Surrogate-model predictions

Formula & Case & Functional & Remark & Energy of the -2/-3 transition above the valence band top [eV] \\
\hline
monoclinic HfO2 & Na_Hf-W_Hf pair & ML-HSE06 & shallow levels aren't counted & 4.28 \\